Crystal & Space group & Functional & Remark & Highest-frequency Γ mode without LO–TO splitting [cm⁻¹] \\
\hline
Ag2MnGeS4 & I-4 & ML-r²SCAN & without LO-TO splitting & 364 \\